Estimates, from a fitted model

Columns: ML-estimated band gap energy [eV]; ML-estimated average volume per atom [Å³ per atom]; ML-estimated highest zone-center phonon frequency [cm-1]; ML-estimated Debye temperature θ_D [K]; ML-estimated heat conductivity [W/(m K)]
Cs0.96Li0.04F = 9.65 26.7 189 169 0.67
Bi1.75Sc0.25GdO4Cl = 2.43 16.44 562 289 1.8
Sm2S0.25Se0.75Cl4 = 3.54 24.7 313 226 0.75
Cs2SrHg3I10 = 2.66 44.3 186 92.2 0.20
Ba2HoTaO6 = 4.48 15.05 816 427 3.2
RbTlO2 (R-3m) = 2.38 16.70 430 254 2.3
CaBiO2(NO3) (Cm) = 3.17 14.08 1314 280 1.4
SiAs1.84Sb0.16 = 1.07 21.3 436 282 4.7
CoSnN2I = 1.53 19.52 797 238 5.7
Cs2AgBi0.13Sb0.87Br6 = 2.14 35.8 187 139 0.37
Hf0.99Fe0.01S2 = 2.01 22.2 326 230 7.4
In1.95Mn0.05O3 = 3.14 12.86 645 419 10
KGaSnS4 = 2.81 27.1 410 206 1.4
Cs2RbYI6 = 3.85 49.3 161 103 0.45
Ni2Ag8Te14Ga4Ge = 0.50 28.0 242 165 0.53
InSb0.46As0.54 (F-43m) = 0.14 30.7 213 222 8